Properties predicted by machine learning (not first-principles results):

1. BaAgSn in Imm2: ML-DFT (r2SCAN) (remark: without LO-TO splitting) top optical phonon 144 cm-1
2. ordered Mg$_{0.75}$Cd$_{0.25}$Te in P$\bar{4}$m2, Mn$_{Mg}$, under the most favorable growth conditions for the defect: ML-r²SCAN+rVV10 with HSE06 band edges (remark: further charges may be stable) formation energy with Fermi level in mid gap -0.02 eV
3. SiO2 in P42/mnm, neutral Si vacancy, Si-rich: ML-r²SCAN+U defect formation energy 14.97 eV
4. CsRbRuO$_3$ in P$\bar{6}$2c: ML-hybrid DFT (HSE06) electronic permittivity 3.15